Machine-learning estimates, not calculations

Interstitial As diffusion in YF3 in Pnma (orthorhombic, charge +5) was studied in ML-HSE06, where its rate-limiting migration barrier equals 2.13 eV. Within ML-HSE06, the -4 state of vacancy-assisted Be on B sites (with V_B) in BN (zinc-blende) is found to have a migration energy of 3.04 eV. The S interstitial [+1] in Si2N2O (orthorhombic) was studied in ML-r2SCAN, where its long-range migration barrier equals 0.75 eV. Pt on interstitial sites in the +1 charge state in β-Si3N4 was studied in ML-r2SCAN, where its diffusion barrier equals 0.48 eV. Ca on the Y site paired with a Y vacancy in the -4 charge state in rhombohedral YOF was studied in ML-HSE06, where its migration energy equals 2.82 eV. Platinum migration by the interstitial mechanism in InGaAs2 in P-4m2 (ordered zinc-blende, charge +2) was studied in ML-estimated r2SCAN, where its migration barrier equals 0.78 eV. Within ML-r2SCAN, Cl_O–V_O pair in the +1 charge state in ZrSiO4 (zircon-type) is found to have a kinetic barrier to long-range diffusion of 4.15 eV. Interstitially diffusing Ni, q = +3 in LiTaO3 (rhombohedral) was studied in ML-r2SCAN, where its hopping barrier for long-range diffusion equals 1.96 eV. Ta(i)(+3) in ZrO2 (tetragonal) was studied in surrogate HSE06, where its migration barrier equals 1.98 eV. Cu migration by the vacancy mechanism in TiN in Fm-3m (rock-salt, on N's site, paired with a vacancy of N) was studied in estimated r2SCAN, where its diffusion barrier equals 3.28 eV. Within ML-estimated r2SCAN, the +4 state of C interstitial in Al2O3 (θ-phase) is found to have an activation energy for migration of 1.68 eV. Within ML-predicted r2SCAN, Sc_Ca–V_Ca pair [-1] in CaF2 in Fm-3m (fluorite-type) is found to have a long-range migration barrier of 2.43 eV.